Surrogate-model predictions

At the surrogate r2SCAN+rVV10 level, tetragonal PbTiO3 (100) with a Bi2OS2 (001) overlayer shows a W_sep of 1.3 J/m².
At the surrogate r2SCAN+rVV10 level, MgSe (100) with a FeAs2 (010) overlayer shows a W_sep of 0.4 J/m².
At the surrogate r2SCAN+rVV10 level, CoCr2O4 (110) with a Co2MnSn (110) overlayer (remark: this method failed a lab check: work of separation) shows a W_sep of 2.1 J/m².
According to surrogate r2SCAN+rVV10, I41/a AgTcO4(112) on Fm-3m PbF2(111) has a W_sep of 0.4 J/m².
According to surrogate r2SCAN+rVV10, Fm-3m Ag(100) on I4/mcm TiSb2(110) has a W_sep of 1.7 J/m².
At the surrogate r2SCAN+rVV10 level, MgV2O6 (001) with a SnO2 (100) overlayer shows a W_sep of 1.2 J/m².
According to surrogate r2SCAN+rVV10, an AgMg (110)/PtCoO2 (11−20) (delafossite type) stack (remark: this method has passed no lab check, and failed one on pairs that react) has a W_sep of 2.7 J/m².
At the surrogate r2SCAN+rVV10 level, Pm-3m YZn(100) on Fd-3m Si(100) (remark: this method failed a lab check: work of separation) shows a W_sep of 2.8 J/m².
At the surrogate r2SCAN+rVV10 level, SrGd2O4 (001) with a Ca4Bi2O (001) overlayer shows a W_sep of 0.7 J/m².
At the surrogate r2SCAN+rVV10 level, Cu (100) with a CoSi2 (111) overlayer shows a W_sep of 3 J/m².
At the surrogate r2SCAN+rVV10 level, TiB2 (10-11) with an YP (100) overlayer shows a W_sep of 2.2 J/m².
According to surrogate r2SCAN+rVV10, ZrRu (100) with a Hf (10-11) overlayer has a W_sep of 5.6 J/m².
According to surrogate r2SCAN+rVV10, Fe2B (001) with a Pd7Se4 (100) overlayer has a W_sep of 2.9 J/m².
At the surrogate r2SCAN+rVV10 level, Pm-3n Cr3Si(100) on Cmmm Ta5B6(010) shows a W_sep of 6.3 J/m².
At the surrogate r2SCAN+rVV10 level, Fm-3m VN(100) on P3121 BaZnO2(01-12) (remark: this method failed a lab check: work of separation) shows a W_sep of 1.4 J/m².
According to surrogate r2SCAN+rVV10, Re (10-10) with a TaNi2 (001) overlayer has a W_sep of 5.1 J/m².